Surrogate-model predictions

ZrSiO4 in I41/amd, vacancy of O next to interstitial C by ML-HSE06 (remark: shallow levels aren't counted) => transition level above valence band (+1/0) 3.5 eV
beta-Si3N4 in P63/m, Hf on Si's site next to interstitial vanadium (V, which isn't a vacancy) by ML-predicted DFT-HSE06 (remark: shallow levels aren't counted) => transition level below conduction band (-2/-3) 0.14 eV
wurtzite GaN, interstitial Ga next to interstitial Ga by ML-HSE06 => binding energy in the neutral charge state 1.37 eV
cubic BN, 1NN complex of Sr on the B sublattice with Ca on the B sublattice by ML-estimated HSE06 (remark: shallow levels aren't counted) => location of ε(+2/+1) above the valence band edge 0.35 eV
monoclinic hafnium(IV) oxide in P2₁/c, interstitial vanadium diffusion, q = 0 by estimated HSE06 hybrid DFT => migration barrier 2.76 eV
GaAs in F-43m, W on interstitial sites, q = +1, zinc-blende by ML-estimated r2SCAN => energy barrier for diffusion (excluding formation) 1.32 eV
4H-silicon carbide in P63mc, carbon interstitial paired with a substitutional vanadium impurity at the carbon site by ML-estimated HSE06 => binding energy (positive if they attract) (between neutral defects) 1.92 eV
alpha-Al2O3, single La atom replacing Al immediately neighbouring a single W atom replacing Al by ML-HSE06 => defect-pair binding energy for La_Al(0) + W_Al(-2) → La_Al–W_Al(-2) 0.61 eV
zinc-blende InP, substitutional silver on the indium sublattice paired with yttrium replacing an indium atom by ML-estimated HSE06 => binding energy of the pair in charge state -1 0.06 eV
SnO2, Mo in interstitial configuration with charge +6, rutile by surrogate HSE06 => energy barrier for diffusion (excluding formation) 1.33 eV
Ga2O3 in C2/m, diffusing Sr interstitials carrying total charge +2, β-phase by surrogate HSE06 => activation energy for migration 0.86 eV
molybdenite (MoS2) in P63/mmc, complex of F in place of one S atom and Sn in place of one Mo atom by estimated HSE06 => binding energy (positive if they attract) (Fermi level at the conduction band's bottom) 0.68 eV
C in Fd-3m, complex of substitutional Lu on the C sublattice and an extra, interstitial Cl atom by surrogate HSE06 => reaction energy gain for Lu_C(-1) + Cl_i(+1) → Lu_C–Cl_i(0) 3.06 eV
cubic Sc2O3 in Ia-3, niobium replacing a scandium atom paired with a Li_i interstitial by ML-HSE06 => complex binding energy for total charge +3 -0.32 eV
wurtzite ZnO, Cu_Zn-Na_i complex by ML-HSE06 => pair binding energy for a Fermi level at the valence band's top -0.02 eV
wurtzite AlN, nearest-neighbour configuration of the Na interstitial and Sn on the Al sublattice by estimated HSE06 (remark: shallow levels aren't counted) => energy of the 0/-1 transition below the conduction band bottom 0.18 eV
bulk 2H-WS2, Ta_W-F_i complex by ML-predicted HSE06 => E_B (neutral) -0.35 eV
monoclinic ZrO2, Nb on Zr's site next to P on Zr's site by ML-predicted HSE06 => pair binding energy (Nb_Zr(0) + P_Zr(-1) → Nb_Zr–P_Zr(-1)) 0.19 eV
α-quartz SiO2, interstitial Li beside F substituting for O by surrogate HSE06 => binding energy (positive if they attract) (F_O(-1) + Li_i(+1) → F_O–Li_i(0)) 1.76 eV
YF3, interstitial Co atoms in charge state +2, orthorhombic by ML-predicted r2SCAN => energy barrier for diffusion (excluding formation) 1.68 eV
GaP in F-43m, S in interstitial configuration carrying total charge +2, zinc-blende by surrogate HSE06 => migration barrier 1.41 eV
LiTaO3 in R3c, Br migration by the interstitial mechanism, rhombohedral, charge -1 by ML-estimated r2SCAN => migration barrier 1.06 eV
rock-salt MgO, Zn on Mg's site next to interstitial N by ML-HSE06 (remark: shallow levels aren't counted) => E(+2/+1) − E_VBM 1.17 eV
bulk 2H-WSe2, K_i defect and one N atom in an interstitial position on neighbouring sites by ML-HSE06 (remark: shallow levels aren't counted) => ε(+1/0) referenced to the valence band edge 0.46 eV
fcc Ir, Ir-site O with an adjacent Ir vacancy by ML-estimated r2SCAN => rate-limiting migration barrier 1.7 eV
Ge in Fd-3m, 0 state of Sb_int, diamond-cubic by ML-r2SCAN => long-range migration barrier 0.63 eV
BAs in F-43m, interstitial Te, q = 0, zinc-blende by ML-estimated r2SCAN => energy barrier for diffusion (excluding formation) 1.56 eV
SnO in P4/nmm, interstitial C atoms in charge state +2, tetragonal by ML-predicted HSE06 => kinetic barrier to long-range diffusion 1.09 eV
TiO2, F_i in charge state +1, rutile by estimated r2SCAN => hopping barrier for long-range diffusion 1.56 eV
Hf0.5Zr0.5O2 in hafnia's polar orthorhombic form, with Hf and Zr in alternate (001) planes, interstitial Cu and C on the O sublattice side by side by ML-HSE06 => binding energy of the neutral pair 3.16 eV
zinc-blende CdTe, Hf on Cd's site next to interstitial Be by surrogate HSE06 => reaction energy gain for Hf_Cd(+2) + Be_i(+2) + e⁻ → Hf_Cd–Be_i(+3) -0.73 eV
hexagonal La2O3, substitutional Ag on the La sublattice paired with substitutional W on the La sublattice by ML-predicted HSE06 => binding energy with pair and constituents neutral 5.63 eV